Surrogate-model predictions

According to ML-estimated HSE06 hybrid DFT, a Li dopant on a Ga site neighboring F in an interstitial position in monoclinic gallium oxide has a binding energy (positive means attraction) for neutral defects of 1.58 eV. According to surrogate HSE06 hybrid DFT, a Ta dopant on an Al site neighboring an Y dopant on an Al site in wurtzite aluminum nitride has a binding energy (positive means attraction) for (Ta_Al-Y_Al) (q = +2) from Ta_Al (q = +2) + Y_Al (q = 0) of 0.11 eV. According to ML-HSE06 hybrid DFT, a F dopant on an O site neighboring a Sr dopant on a Ti site in anatase titanium dioxide [#141] has a binding energy (positive means attraction) for Fermi energy at the conduction band edge of 0.42 eV. According to ML-HSE06 hybrid DFT, a missing Ga atom neighboring Fe in an interstitial position in zinc blende gallium arsenide (remark: shallow levels aren't counted) has a transition level ε(1−/2−) measured from the VBM of 0.6 eV. At the ML-predicted r2SCAN meta-GGA level, N_i diffusion in orthorhombic hafnium oxide [#29] (polar orthorhombic, triply negative) shows a migration barrier of 1.25 eV. According to estimated HSE06 hybrid DFT, a Na dopant on a Hf site neighboring a Ti dopant on a Si site in tetragonal hafnium silicate [#141] (remark: shallow levels aren't counted) has an acceptor ionization energy (0/1−) of 0.78 eV. At the estimated HSE06 hybrid DFT level, a Ce-on-O antisite neighboring a Sc dopant on a Ce site in cubic ceria shows a binding energy (positive means attraction) for (Ce_O-Sc_Ce) (q = +7) from Ce_O (q = +7) + Sc_Ce (q = 0) of 1.89 eV. According to surrogate HSE06 hybrid DFT, P migration by the interstitial mechanism in ZnSe [F-43m] (zinc-blende, charge +1) has a migration barrier of 0.74 eV. At the ML-predicted HSE06 hybrid DFT level, a C dopant on an In site neighboring a Cl dopant on a P site in cubic indium phosphide [#216] shows a binding energy (positive means attraction) for Fermi energy at the conduction band edge of 1.64 eV. According to estimated HSE06 hybrid DFT, a F dopant on an O site neighboring Fe in an interstitial position in A-lanthanum oxide has a binding energy (positive means attraction) for (F_O-Fe_i) (q = +2) from F_O (q = +1) + Fe_i (q = +1) of -0.11 eV. According to ML-HSE06 hybrid DFT, a Ga dopant on an Al site neighboring a P dopant on an Al site in α-alumina [#167] (remark: shallow levels aren't counted) has a transition level ε(4−/6−) measured from the VBM of 8 eV. At the estimated HSE06 hybrid DFT level, Li on Sn's site next to interstitial F in rutile SnO2 [P42/mnm] (remark: shallow levels aren't counted) shows a transition level ε(2+/1+) measured from the VBM of 0.27 eV. According to ML-r2SCAN meta-GGA, diffusion of the Si_Ga-V_Ga complex in cubic gallium antimonide [#216] (zinc-blende, doubly positive) has a migration barrier of 1.83 eV. According to ML-estimated HSE06 hybrid DFT, a Lu dopant on a B site neighboring a missing B atom in hexagonal boron nitride has a binding energy (positive means attraction) for (Lu_B-V_B) (q = -2) from Lu_B (q = 0) + V_B (q = -2) of 2.77 eV. At the ML-HSE06 hybrid DFT level, a F dopant on an As site neighboring C in an interstitial position in zinc blende aluminum arsenide [#216] shows a binding energy (positive means attraction) for Fermi energy at the conduction band edge of 1.68 eV. At the surrogate r2SCAN meta-GGA level, Br migration by the interstitial mechanism in Sc2O3 [Ia-3] (bixbyite, charge +1) shows a migration barrier of 1.54 eV. At the ML-estimated HSE06 hybrid DFT level, Sn on Zr's site next to interstitial F in monoclinic ZrO2 [P21/c] (remark: shallow levels aren't counted) shows a transition level ε(1+/0) measured from the VBM of 0.58 eV. According to ML-predicted HSE06 hybrid DFT, a C dopant on a Ti site neighboring N in an interstitial position in tetragonal strontium titanate [#140] has a binding energy (positive means attraction) for neutral defects of 1.1 eV. At the ML-predicted HSE06 hybrid DFT level, a Sb dopant on a Sn site neighboring a Sr dopant on a Sn site in alpha-tin monoxide shows a binding energy (positive means attraction) for (Sb_Sn-Sr_Sn) (q = +1) from Sb_Sn (q = +1) + Sr_Sn (q = 0) of 0.02 eV. According to ML-predicted HSE06 hybrid DFT, a P dopant on a Si site neighboring a S dopant on an O site in α-quartz silica has a binding energy (positive means attraction) for (P_Si-S_O) (q = +2) from P_Si (q = +1) + S_O (q = +1) of -1.28 eV. According to estimated HSE06 hybrid DFT, Mn_i diffusion in cubic zinc telluride [#216] (zinc-blende, net charge 0) has a migration barrier of 0.49 eV. At the ML-estimated HSE06 hybrid DFT level, a Sn dopant on a C site neighboring Cu in an interstitial position in 3C-silicon carbide shows a binding energy (positive means attraction) for Fermi energy at the valence band edge of -0.26 eV. According to surrogate HSE06 hybrid DFT, a Cd dopant on a Ga site neighboring a La dopant on a Ga site in zinc blende gallium phosphide has a binding energy (positive means attraction) for Fermi energy at mid-gap of 0 eV. At the ML-predicted HSE06 hybrid DFT level, Sn on Si's site next to interstitial Fe in diamond cubic Si [Fd-3m] shows a binding energy (positive means attraction) for (Sn_Si-Fe_i) (q = 0) from Sn_Si (q = 0) + Fe_i (q = 0) of -0.01 eV. According to ML-predicted HSE06 hybrid DFT, a C dopant on an O site neighboring H in an interstitial position in rutile germanium dioxide [#136] has a binding energy (positive means attraction) for neutral defects of 2.81 eV. At the ML-predicted HSE06 hybrid DFT level, Sc_i diffusion in hexagonal silicon nitride [#176] (β-phase, triply positive) shows a migration barrier of 0.34 eV. At the ML-estimated r2SCAN meta-GGA level, Nb_i diffusion in hexagonal tungsten diselenide [#194] (bulk 2H, net charge 0) shows a migration barrier of 1.63 eV. At the ML-estimated HSE06 hybrid DFT level, a Fe dopant on a Zr site neighboring a Ta dopant on a Zr site in monoclinic HZO [#7] (ordered mixed crystal) (remark: shallow levels aren't counted) shows a donor ionization energy (1+/0) of 4.56 eV. According to ML-HSE06 hybrid DFT, a La dopant on a Cd site neighboring vanadium in an interstitial position in zinc blende cadmium telluride has a binding energy (positive means attraction) for (La_Cd-vanadium_i) (q = +3) from La_Cd (q = +1) + vanadium_i (q = +2) of -0.46 eV. According to surrogate r2SCAN meta-GGA, diffusion of the Te_Si-V_Si complex in orthorhombic nickel monosilicide [#62] (orthorhombic) has a migration barrier of 1.87 eV. According to ML-estimated HSE06 hybrid DFT, a Zn substitutional neighboring a Zn substitutional in diamond-cubic germanium has a binding energy (positive means attraction) for neutral defects of -0.11 eV. At the surrogate HSE06 hybrid DFT level, a C dopant on an As site neighboring a Li dopant on an In site in CuAu-type GaInAs2 (ordered mixed crystal) (remark: shallow levels aren't counted) shows an acceptor ionization energy (0/1−) of 0.12 eV.